Estimated by a model fitted to DFT

ML-predicted HSE06 run on ferroelectric orthorhombic HfO2, Ca on Hf's site next to Ta on Hf's site finished: neutral complex dissociation energy = 3.7 eV